Estimates, from a fitted model

For each compound: ML-estimated mean atomic volume [Å³]; ML-estimated bulk modulus [GPa]; ML-estimated melting point [K]; ML-estimated enthalpy of formation ΔH_f [eV/atom]
CsSr3Ge = 46.8, 15.4, 974, -0.35
BaHgBi = 34.6, 34.0, 1033, -0.69
Mn4(P2S)3 = 15.01, 84, 1277, -0.56
Ba3Ga2Si4O14 [P321] = 14.15, 88, 1773, -3.11
orthorhombic CsC3O3I7 [Pca2_1, #29] = 32.9, 8.3, 439, -0.54
orthorhombic LaBe2Fe5O11 [Pna2_1, #33] = 10.78, 164, 1605, -2.26
Sn3BrI5 = 36.8, 17.9, 552, -0.55
orthorhombic Na2SiAs2 [Ibam, #72] = 24.2, 29.3, 1015, -0.46
DyMgSi = 21.6, 71, 1695, -0.64
P2WSe6 = 24.4, 25.8, 950, -0.30
PmYDy2As4 = 24.5, 82, 2422, -1.63
CeSB4 = 11.61, 151, 2502, -0.90
RbNaH4S2N2O6 = 12.31, 23.2, 629, -1.24
Cu3TeO3Cl = 15.54, 46.6, 921, -0.77
BaSrGd6SiO13 = 14.92, 130, 2216, -3.63
ClO3 = 15.25, 10.4, 220, -0.12